Estimated by a model fitted to DFT

{"compound": "film of Ge (100) on cubic CsPbBr3 (110)", "method": "ML-predicted r2SCAN+rVV10", "work of separation [J/m²]": 0.5}
{"compound": "film of TiGe2 (010) on InF3 (0001)", "method": "ML-predicted r2SCAN+rVV10", "remark": "this method failed a lab check: work of separation", "work of separation [J/m²]": 0.8}
{"compound": "film of hexagonal GaN (10-10) on AgSbF6 (110)", "method": "ML-predicted r2SCAN+rVV10", "work of separation [J/m²]": 0.8}
{"compound": "film of Hf (10-10) on Cu2HgSiS4 (010)", "method": "ML-predicted r2SCAN+rVV10", "remark": "this method failed a lab check: work of separation", "work of separation [J/m²]": 2.7}
{"compound": "film of ScGe (111) on ScRh3 (100)", "method": "ML-predicted r2SCAN+rVV10", "work of separation [J/m²]": 4.5}
{"compound": "P6/mmm SrPd5(0001) on P4/nmm BiOCl(001)", "method": "ML-predicted r2SCAN+rVV10", "remark": "this method failed a lab check: work of separation", "work of separation [J/m²]": 0.8}
{"compound": "I-42m Cu2CdSnS4(001) on P41212 MgAs4(100)", "method": "ML-predicted r2SCAN+rVV10", "work of separation [J/m²]": 0.7}
{"compound": "film of Zr5Al3C (10-11) on hexagonal MoS2 (0001)", "method": "ML-predicted r2SCAN+rVV10", "remark": "this method failed a lab check: work of separation", "work of separation [J/m²]": 1.2}
{"compound": "film of Li2Te (111) on RbDyS2 (10-14)", "method": "ML-predicted r2SCAN+rVV10", "work of separation [J/m²]": 0.6}
{"compound": "film of LaFeO3 (110) on Ga2AsP (100) [zincblende (110)]", "method": "ML-predicted r2SCAN+rVV10", "work of separation [J/m²]": 0.9}
{"compound": "film of PtCoO2 (0001) on GeAsSe (001)", "method": "ML-predicted r2SCAN+rVV10", "remark": "this method failed a lab check: work of separation", "work of separation [J/m²]": 2.7}
{"compound": "film of Ta (110) on Y5Ge3 (0001)", "method": "ML-predicted r2SCAN+rVV10", "work of separation [J/m²]": 3}